Neural-network predictions for possibly hypothetical materials (not calculations):

With ML-DFT (r2SCAN), we obtain for IrCo2F8 (space group #12) a hole effective mass mh* of 11 m_e.

Calculations on Cs4LiSc2AgBr12 (space group P1) with ML-r2SCAN+rVV10 yield a hole effective mass mh* of 3 m_e.

Calculations on In5LuCaSrS11 (space group #8) with ML-DFT (r2SCAN) yield a hole effective mass mh* of 1.4 m_e.

With ML-r2SCAN+rVV10, we obtain for C12H13BF2O4 (space group #2) a hole effective mass mh* of 8 m_e.

With ML-r2SCAN+U, we obtain for CuNb2Ac2O10 (space group #15) a hole effective mass mh* of 5 m_e.

With ML-r2SCAN+rVV10, we obtain for AsBO3 (space group #15) a hole effective mass mh* of 3.1 m_e.

Calculations on Pb2SeBr2 (space group P-3m1) with ML-r2SCAN+rVV10 yield a hole effective mass mh* of 0.6 m_e.

Calculations on UCs2BO6 (space group #139) with ML-DFT (r2SCAN) yield a hole effective mass mh* of 3.2 m_e.